Crystal & Space group & Functional & ε″ (interband, 2 eV) \\
\hline
rhombohedral BaRhAg$_2$In$_4$ & No. 166 & ML-DFT-r2SCAN & 13.1 \\